A machine-learned model estimated all of the following values to approximate the stated functional; they are not calculations or measurements. Some random noise has been added.

For P on As's site next to interstitial Al in zinc-blende AlAs (F-43m), the binding energy (neutral defects, positive = bound) at the ML-predicted HSE level of theory is 0.5 eV.
The ML-predicted HSE value of the cumulative binding energy for a vacant site bordered by two Ga and one Be in substitutional positions in diamond-cubic Ge (remark: all defects neutral) is 1.9 eV.
At the ML-predicted r²SCAN level, the bulk-to-interface transfer energy (dopant energy at the best interface site minus that in the semiconductor) for the Se_Si substitutional defect sitting between the rhodium silicide film and the silicon(110) surface (remark: an idealized interface) is about -2.22 eV.
As for one O atom in an interstitial position at the interface that germanium(001) forms with rhodium (fcc) (remark: an idealized interface), the interfacial segregation energy with ML-predicted r²SCAN comes out at -0.9 eV.
Entry for Sc_Si–Cr_Ge in zincblende Si0.5Ge0.5 (ordered alloy phase): ML-predicted HSE pair binding energy for neutral defects (positive if bound) = about 2.0 eV.
This section concerns the lithium-silver pair (Li(Ga)–Ag(i)) in GaAs (gallium(III) arsenide), whose pairing energy (energy cost of separating the pair) for neutral pair from neutral constituents in ML-predicted HSE is about 2.7 eV.
The ML-predicted r²SCAN value of the segregation energy (minimum dopant energy over interface sites minus its energy within the semiconductor) for the In-on-Ge substitution at the interface between YIn3 (relaxed from COD 1539399) and germanium(111) (remark: an idealized interface) is -0.7 eV.
The ML-predicted r²SCAN data give the best-site segregation energy (interface minus semiconductor interior) for a substitutional Sb atom where NbCr2 (relaxed from COD 1524739) meets silicon(111) (remark: an idealized interface) as about -0.6 eV.
As for tin(100) in contact with Al-terminated 211 MAX-structured vanadium aluminum carbide (0001) across an interface containing an amount of H equivalent to 1.17 ML (remark: this method has passed no lab check, and failed one on pairs that react), the work of adhesion (energy per area to part the interface into relaxed surfaces, leaving the impurity where the energy is lower) with ML-predicted r²SCAN+rVV10 comes out at 0.8 J/m^2.
For a complex of interstitial platinum and carbon substituting for oxygen (Ptᵢ–C_{O}) in rutile titanium(IV) oxide, the pair binding energy (isolated defects minus complex) for neutral defects at the ML-predicted HSE level of theory is about 2.96 eV.
In the ML-predicted HSE description of a defect pair in ML molybdenum disulfide with substitutional Br on the S site next to an adsorbed Mn atom, the pair stabilization energy (energy saved by combining two neutral defects into a neutral complex) is 1.91 eV.
The short answer is that the ML-predicted r²SCAN+rVV10 relaxed interfacial work of separation for gold(001)/delafossite-structured PtCoO2(01-12) with 12.7 atoms/nm² of P between film and substrate (remark: this method has passed no lab check, and failed one on pairs that react) is about 1.8 J/m^2.
If you need the dopant segregation energy (best interface site relative to the semiconductor interior, negative if the interface is preferred) for In on a host lattice site at the plane of contact between Ca5Au3 and germanium(111) (remark: an idealized interface), ML-predicted r²SCAN gives about -0.6 eV.
With the ML-predicted HSE functional, the association energy (neutral pair from neutral constituents, energy released on pairing) for the (Cr_i + Zn_i) complex in cubic scandium oxide (Ia-3, No. 206) works out to 0.60 eV.
Within ML-predicted r²SCAN, the segregation energy (best interface site versus semiconductor bulk, negative values favour pile-up) for Bi on the Si sublattice at the interface that silicon(110) forms with molybdenum (remark: an idealized interface) comes to -0.8 eV.
Density functional theory with ML-predicted HSE puts the interstitial trapping energy for diamond cubic Si (Fd-3m) containing a single Fe interstitial attached to a vacancy decorated with three Be on adjacent substitutional sites (remark: all defects neutral) at 2.0 eV.
Within ML-predicted r²SCAN, the segregation energy (negative when the best interface site is more stable than a site inside the semiconductor) for Be on the Si sublattice at the boundary between silicon(001) and a film of ditantalum boride (remark: an idealized interface) comes to -2.1 eV.
Note on the Ag interstitial in the interfacial region of bismuth (arsenic type)/germanium(111) (remark: an idealized interface): bulk-to-interface segregation energy with ML-predicted r²SCAN is -2.3 eV.
